CaTl2Zn2Ag4Au4 (P4/m) / ML-DFT (r2SCAN) / universal anisotropy index A^U 1.63
SrCu2Rh2 (I4/mmm) / ML-DFT (r2SCAN) / universal anisotropy index A^U 0.71
Ta<sub>6</sub>Cu<sub>6</sub>Ge<sub>2</sub>Pt<sub>3</sub>N<sub>3</sub> (P1) / ML-DFT (r2SCAN) / universal anisotropy index A^U 0.44
Sr<sub>2</sub>Zn<sub>4</sub>PdCr<sub>3</sub> (P-4m2) / ML-DFT (r2SCAN) / universal anisotropy index A^U 0.56
La<sub>2</sub>Ga<sub>2</sub>Ge<sub>2</sub>C (C2/m) / ML-DFT (r2SCAN) / universal anisotropy index A^U 0.76
Hf<sub>3</sub>TaMn<sub>4</sub> (P4/mmm) / ML-DFT (r2SCAN) / universal anisotropy index A^U 0.273
Ta<sub>6</sub>AlP (Pm-3) / ML-DFT (r2SCAN) / universal anisotropy index A^U 0.44
La<sub>2</sub>Au<sub>4</sub>ZnSn<sub>3</sub> (P-4m2) / ML-DFT (r2SCAN) / universal anisotropy index A^U 0.39